ML-r2SCAN+rVV10 predicts that bilayer Ti2PTe2 (remark: this method failed a lab check) has a work of separation of 0.371 J m-2.
ML-r2SCAN+rVV10 gives bilayer TiTeS (remark: this method failed a lab check) a work of separation of 0.319 J m-2.
ML-r2SCAN+rVV10 gives bilayer Sc2S (remark: this method failed a lab check) a work of separation of 0.397 J m-2.
ML-r2SCAN+rVV10 gives bilayer ClS2 (remark: this method failed a lab check) a work of separation of 0.220 J m-2.